README: all listed values are machine-learned estimates of what the stated method would give and should not be cited as calculations or measurements. Some random noise has been added.

Next is the Pt (111)/rutile-type IrO2 (110) interface with a sheet density of 6.3e14 sulfur atoms per cm² (remark: this method has passed no lab check, and failed one on pairs that react), where ML-predicted r²SCAN+rVV10 puts the relaxed separation energy per unit area at 1.1 J/m².
Here the relaxed work of separation for Sn (100) deposited over fluorine at a coverage of 0.40 ML on rock salt-type BaO (001) (remark: this method failed a lab check: a work of adhesion's change between two substrates) is given by ML-predicted r²SCAN+rVV10 as 1.1 J/m².
The entry for La-ended X1 oxyorthosilicate-type La2SiO5 (010) coated with Pt (111), with 3.2e14 atoms/cm² of oxygen at the boundary (remark: this method failed a lab check: a work of adhesion's change between two substrates) records the ML-predicted r²SCAN+rVV10 interfacial work of separation (both surfaces relaxed, impurity retained by the one that binds it more strongly) as about 1.4 J/m².
Result for Au (111) on rock salt-type NbN (001) with 13.1 atoms of sulfur per square nanometre between them (remark: this method has passed no lab check, and failed one on pairs that react), ML-predicted r²SCAN+rVV10 level, impurity-modified work of separation: about 0.4 J/m².
Going by ML-predicted DFT-r2SCAN, the relaxed separation energy per unit area for Re (0001) on zircon-type YVO4 (100) with 11.2 atoms of sulfur per square nanometre where the two meet (remark: not checked against measurements) should be 0.1 J/m².
